{"compound": "Ba3Mg2Zn3", "space_group": "No. 63", "method": "ML-r²SCAN", "universal anisotropy index (5G_V/GR + KV/KR − 6)": 0.89}
{"compound": "Ba3CuO6Pt", "space_group": "No. 15", "method": "ML-r²SCAN", "universal anisotropy index (5G_V/GR + KV/KR − 6)": 0.37}
{"compound": "InNi4Sc5", "space_group": "No. 166", "method": "ML-r²SCAN", "universal anisotropy index (5G_V/GR + KV/KR − 6)": 0.189}
{"compound": "Sc3FeCu2", "space_group": "P-3m1", "method": "ML-r²SCAN", "universal anisotropy index (5G_V/GR + KV/KR − 6)": 0.232}
{"compound": "AgBa2Sn", "space_group": "No. 123", "method": "ML-r²SCAN", "universal anisotropy index (5G_V/GR + KV/KR − 6)": 0.251}
{"compound": "In2LiMg6O12Rh8", "space_group": "No. 221", "method": "ML-r²SCAN", "universal anisotropy index (5G_V/GR + KV/KR − 6)": 0.40}
{"compound": "ZrMn9SiIrW3", "space_group": "I-42m", "method": "ML-r²SCAN", "universal anisotropy index (5G_V/GR + KV/KR − 6)": 0.095}
{"compound": "Ca3Rh2Zn9", "space_group": "No. 71", "method": "ML-r²SCAN", "universal anisotropy index (5G_V/GR + KV/KR − 6)": 0.70}